Estimates, from a fitted model

Among its properties, Cs$_2$HgAs$_2$F$_{10}$ has an ML-estimated electron affinity E_A of 1.08 eV.